Estimates, from a fitted model

Columns: ML-estimated volume per atom [Å³]; ML-estimated heat of formation [eV/atom]; ML-estimated bulk modulus K [GPa]; ML-estimated thermal conductivity λ [W/(m K)]
RbVOF$_{4}$: 15.77 -2.87 17 1.04
SiAg$_{6}$SF$_{8}$: 14.99 -1.65 54 0.449
V$_{2}$MgH$_{16}$O$_{10}$: 8.17 -1.31 41 2.32
Zn$_{2}$Cd$_{3}$P$_{4}$: 20.6 -0.24 66 1.77
Ti$_{4}$N$_{5}$: 9.61 -1.61 260 9.0
Pnma As$_{3}$BrO$_{6}$Pb$_{2}$: 17.79 -1.31 36 1.11
K$_{2}$Cu$_{7}$Si$_{4}$Cl$_{4}$O$_{14}$: 14.27 -1.85 57 2.54
Nb$_{10}$H$_{8}$PtI$_{2}$Br$_{2}$N$_{2}$: 14.99 -0.59 71 4.43
SrZrTeO$_{6}$: 14.50 -2.63 100 4.61
P2$_{1}$/c NbH$_{2}$CTeO$_{3}$F$_{3}$: 14.69 -1.73 16 1.29
La$_{0.82}$Ge$_{0.272}$Al$_{0.7718}$Tl$_{0.1362}$: 26.1 -0.65 64 3.01
Nb0.23Ti0.77S2: 19.01 -1.38 50 3.67
ScAl6Pd3I27: 40.7 -0.74 9 0.65
LaIn$_{5}$Ge$_{4}$MoO$_{20}$: 12.90 -2.09 130 2.48
LiCdAs: 20.2 -0.55 52 4.37
Cu$_{6}$Mo$_{2}$IO$_{7}$H$_{3}$: 12.89 -1.00 59 1.34
Ba$_{2}$Mg$_{2}$GaCl$_{11}$: 26.4 -2.33 27 0.73
ZnH$_{8}$P$_{2}$I$_{2}$N$_{4}$O$_{2}$: 14.29 -0.71 17 1.07
RbZnTeO$_{4}$F: 15.23 -1.82 67 1.71
Ta3InC: 15.79 -0.38 200 14.8
BaH$_{8}$Ge$_{4}$O$_{6}$: 13.38 -1.16 23 1.79
MnP$_{2}$H$_{4}$C$_{6}$Cl$_{2}$: 15.48 -0.11 16 2.34
K$_{3}$P$_{3}$Sb$_{2}$O$_{12}$: 15.76 -2.29 28 1.49
CsBiO$_{2}$: 23.7 -1.44 24 1.10
Ho0.92Zr0.08: 30.5 -0.08 43 5.8
K$_{2}$MgC$_{6}$SO$_{4}$: 15.04 -1.01 38 2.17
KCd$_{2}$Se$_{2}$Br: 29.7 -1.06 24 0.94
Ba$_{7}$In$_{3}$O$_{2}$: 33.6 -1.25 33 0.59
R-3m Cu0.9Ag0.1SmO2: 16.50 -2.55 120 3.43
Fm-3m (NH$_{4}$)$_{2}$KAlF$_{6}$: 9.02 -1.82 30 1.86
KSn$_{4}$O$_{3}$N$_{2}$H$_{4}$Br: 17.86 -0.90 18 1.24
B$_{4}$Ga$_{3}$LaO$_{12}$: 9.90 -2.71 160 4.14